{"compound": "AmIrOs", "space_group": "Amm2", "method": "ML-DFT (r2SCAN)", "bulk elastic modulus [GPa]": 184}
{"compound": "non-crystalline yttrium-tellurium-selenium-sulfur (13 at.% Y, 49 at.% Te, 3 at.% Se and 35 at.% S)", "method": "ML-r2SCAN with HSE06's shift", "remark": "a learned potential made the glass; this method failed a lab check", "estimated E_Tauc [eV]": 0.8}
{"compound": "Al2O5Ti", "space_group": "Cmcm", "system": "substitutional chlorine impurity at the oxygen site", "method": "ML-r2SCAN with HSE06 band edges", "remark": "further charges may be stable", "(1+/0) CTL above the VBM [eV]": 3.9}
{"compound": "rhenium (10-10)–ML platinum diselenide interface", "method": "ML-r2SCAN+rVV10 with HSE06 band edges", "remark": "this method failed a lab check", "Schottky barrier Φn [eV]": 1.5}
{"compound": "Nb4Se8V", "space_group": "P63/mmc", "method": "ML-r2SCAN+rVV10", "bulk elastic modulus [GPa]": 76}
{"compound": "niobium disulfide–ML h-BN interface", "method": "ML-r2SCAN+rVV10", "rigid work of separation [J/m2]": 0.3}
{"compound": "Ti0.48Y0.39Nb0.13O1.87 glass", "method": "ML-r2SCAN+rVV10", "remark": "a learned potential made the glass", "modulus of elasticity [GPa]": 116}
{"compound": "aluminum (111)–ML MoSi2N4 interface", "method": "ML-r2SCAN+rVV10", "rigid work of separation [J/m2]": 0.3}
{"compound": "osmium diantimonide (010) (Pnnm) grown on titanium dioxide (110) (P42/mnm), fit 2", "method": "ML-r2SCAN+rVV10 with HSE06 band edges", "valence band step from TiO2 to OsSb2 [eV]": 2.3}
{"compound": "F-43m AlAs(100) on F-43m ZnSe(110)", "method": "ML-r2SCAN+rVV10", "remark": "this method failed a lab check", "interfacial work of separation [J/m2]": 1.0}
{"compound": "non-crystalline Si18.3Y14.9Al9.4O25.8N31.5", "method": "ML-r2SCAN+rVV10", "remark": "a learned potential made the glass", "modulus of elasticity [GPa]": 146}
{"compound": "Cu2SiTe3", "space_group": "Cc", "system": "interstitial H", "method": "ML-DD-RSH-CAM", "remark": "further charges may be stable", "(0/1-) CTL above the VBM [eV]": 0.1}